Surrogate-model predictions

1. orthorhombic thallium(III) fluoride (010) on a chalcopyrite silver gallium telluride (110) substrate: ML-predicted r2SCAN+rVV10 work of separation 0.8 J/m²
2. Pm-3m MgAu(100) on F-43m BAs(100): ML-predicted r2SCAN+rVV10 (remark: this method failed a lab check: work of separation) work of separation 1.8 J/m²
3. cubic calcium(110) on a C15 YPt2(111) substrate: ML-predicted r2SCAN+rVV10 work of separation 2.49 J/m²
4. cubic Pd13Te3(111) on a hexagonal Hf3Al3C5(0001) substrate: ML-predicted r2SCAN+rVV10 work of separation 3.92 J/m²